Compound	Space group	Method	Mean sound speed [km/s]
Hf3Ir2Co	Pmmm, #47	ML-r2SCAN	2.36